Surrogate-model predictions

NbB2(10-11) on Au(100)
functional: estimated r²SCAN+rVV10
work of separation (WoS): 2.6 J m⁻²

NbB2(0001) on MoGe2(001)
functional: estimated r²SCAN+rVV10
work of separation (WoS): 4.4 J m⁻²

SiC2N4(100) on Hg3S2Cl2(100)
functional: estimated r²SCAN+rVV10
work of separation (WoS): 0.4 J m⁻²

R-3m Bi(0001) on Pm-3m TiRe(111)
functional: estimated r²SCAN+rVV10
work of separation (WoS): 2.4 J m⁻²

ScB12(100) on Pb(100)
functional: estimated r²SCAN+rVV10
work of separation (WoS): 1.3 J m⁻²

Ta(110) on zinc-blende BN(100)
functional: estimated r²SCAN+rVV10
remark: this method failed a lab check: work of separation
work of separation (WoS): 4.3 J m⁻²

LiPd(0001) on ZnTe(111)A
functional: estimated r²SCAN+rVV10
remark: this method failed a lab check: work of separation
work of separation (WoS): 1.1 J m⁻²

K3Bi(0001) on hexagonal MoS2(0001)
functional: estimated r²SCAN+rVV10
work of separation (WoS): 0.4 J m⁻²

SrO(100) on LaAsTe(001)
functional: estimated r²SCAN+rVV10
work of separation (WoS): 0.8 J m⁻²

Im-3m V(100) on P42/mnm SnO2(100)
functional: estimated r²SCAN+rVV10
remark: this method failed a lab check: work of separation
work of separation (WoS): 4.7 J m⁻²

Al(001) deposited on tetragonal zirconia-structured ZrO2(001)
functional: estimated r²SCAN+rVV10
remark: this method failed a lab check: a work of adhesion's change between two substrates
interfacial cleavage energy: 1.2 J m⁻²

SrNbO3(010) on Ba3MgNb2O9(01-11)
functional: estimated r²SCAN+rVV10
remark: this method failed a lab check: work of separation
work of separation (WoS): 3 J m⁻²

Ti3AlC2(0001) on Li(100)
functional: estimated r²SCAN+rVV10
work of separation (WoS): 1.8 J m⁻²

LiBr(110) on ZnGeP2(110)
functional: estimated r²SCAN+rVV10
work of separation (WoS): 0.6 J m⁻²

Zr9S2(101) on Sr3SnO(100)
functional: estimated r²SCAN+rVV10
work of separation (WoS): 1.9 J m⁻²

P213 CoSi(111) on P-3m1 CaMg2N2(0001)
functional: estimated r²SCAN+rVV10
remark: this method failed a lab check: work of separation
work of separation (WoS): 2.5 J m⁻²

Pt(111) deposited on OsB2(210)
functional: estimated r²SCAN+rVV10
remark: this method has passed no lab check, and failed one on pairs that react
interfacial cleavage energy: 3.9 J m⁻²

PtTe(0001) on Sr2NBr(0001)
functional: estimated r²SCAN+rVV10
remark: this method failed a lab check: work of separation
work of separation (WoS): 0.3 J m⁻²

PdCoO2(0001) on Sr3V2O8(0001)
functional: estimated r²SCAN+rVV10
remark: this method failed a lab check: work of separation
work of separation (WoS): 1.4 J m⁻²

Co2FeAl(111) on Fe3Al2Si4(021)
functional: estimated r²SCAN+rVV10
work of separation (WoS): 4.4 J m⁻²

Fe2B(101) on CaSb2O6(10-11)
functional: estimated r²SCAN+rVV10
remark: this method failed a lab check: work of separation
work of separation (WoS): 1.8 J m⁻²

Li2O(111) on RbTbSe2(0001)
functional: estimated r²SCAN+rVV10
work of separation (WoS): 0.2 J m⁻²

WC(11-20) on MgTi2O5(001)
functional: estimated r²SCAN+rVV10
remark: this method failed a lab check: work of separation
work of separation (WoS): 2.6 J m⁻²

Fd-3m YRh2(111) on P-3c1 Mg4Nb2O9(0001)
functional: estimated r²SCAN+rVV10
remark: this method failed a lab check: work of separation
work of separation (WoS): 2.5 J m⁻²

Ba3In2O6(001) on TaRuSb(100)
functional: estimated r²SCAN+rVV10
work of separation (WoS): 1.4 J m⁻²

CaAg(111) on AgGaTe2(103)
functional: estimated r²SCAN+rVV10
remark: this method failed a lab check: work of separation
work of separation (WoS): 1.4 J m⁻²

Zr(0001) on CoPt(100)
functional: estimated r²SCAN+rVV10
work of separation (WoS): 5.5 J m⁻²

Pm-3m CuAu3(110) on R-3m B13C2(01-12)
functional: estimated r²SCAN+rVV10
work of separation (WoS): 2.9 J m⁻²

VB(010) on ZrN(100)
functional: estimated r²SCAN+rVV10
work of separation (WoS): 2.8 J m⁻²

P42/mnm IrO2(100) on Pbcn V2C(111)
functional: estimated r²SCAN+rVV10
work of separation (WoS): 5.2 J m⁻²

Mn2Au(001) on KBr(110)
functional: estimated r²SCAN+rVV10
remark: this method failed a lab check: work of separation
work of separation (WoS): 0.4 J m⁻²

BaSnF6(11-20) on hexagonal MoTe2(0001)
functional: estimated r²SCAN+rVV10
work of separation (WoS): 0.3 J m⁻²